Q: What does ML-r2SCAN give for Zr7Ag3As2WO4 in C2/m, #12?
A: The predicted band gap is 0.00 eV.

Task: estimate the ML-r2SCAN with HSE06's shift result for amorphous Al25.7Pb23.8O26.8N23.7 (remark: a learned potential made the glass; this method failed a lab check).
Answer: predicted Tauc gap 2.73 eV

Q: What does ML-r2SCAN+rVV10 give for the rhenium(0001)/tantalum pentoxide (111) interface (remark: this method failed a lab check)?
A: The work of separation is 1.50 J/m².

Q: What does ML-r2SCAN+rVV10 with HSE06 band edges give for a film of perovskite calcium stannate (001) on indium nitride (0001)A?
A: The valence offset (film less substrate) is -2.11 eV.